Estimated by a model fitted to DFT

estimated HSE06 gives a complex of a Be_Hf substitution and a P_Hf substitution in polar orthorhombic HfO2 in Pca21 (remark: shallow levels aren't counted) a -3/-5 level, VBM-referenced of 5.4 eV.